Predictions of a model fitted to DFT for real and hypothetical materials (not simulated directly).

TcTi2O6 (space group P2/m, monoclinic) by ML-r2SCAN meta-GGA -> index of refraction (n) 2.84
SnScAg (space group P63/mmc, hexagonal) by ML-r2SCAN meta-GGA -> average volume per atom 21.1 Å³ per atom
CuLi2Br2Cl2 (space group P-1, triclinic) by ML-r2SCAN+rVV10 -> valence-band separation Ev1 − Ev2 within the VBM spin channel 0.120 eV
Pd2BaSi2 (space group I4/mmm, tetragonal) by ML-r2SCAN meta-GGA -> interband imaginary permittivity ε″ at 5 eV 5.90